Rough figures, taken from calculations and perturbed at random

We ran approximate HSE06 on a complex of a Nb atom occupying a Mo site and a missing Mo atom in 2H-MoS2 in P63/mmc and found that its charge-conserving binding energy for Nb_Mo(-1) + v_Mo(-1) → Nb_Mo–v_Mo(-2) is -0.13 eV.

We ran approximate HSE06 on the V_O-V_O complex in monoclinic HfO2 and found that its +1/0 thermodynamic level (from VBM) is 4.9 eV.

When C on Al's site next to Ca on Al's site in alpha-Al2O3 in R-3c is calculated with approximate HSE06, the E(-1/-2) − E_VBM is 5.9 eV.

We ran approximate HSE06 on Ca on Ga's site next to Sc on Ga's site in wurtzite GaN and found that its complex binding energy for total charge -1 is 0.29 eV.